Estimates, from a fitted model

Columns: ML-estimated melting point [kelvin]; ML-estimated enthalpy of formation [eV/at.]
Ho2OSe2: 1900 -2.78
Ga₃Lu₅: 1600 -0.60
Cd₁₃As₁₀: 950 -0.11
BeTb₂K₂Te₅: 1400 -1.33
EuBr₂: 1000 -2.38
Li₀.₁₂InAg₀.₈₈Se₂: 1100 -0.51
BTi₂: 2200 -0.57
SbF₅ [P6₃/mmc]: 350 -2.26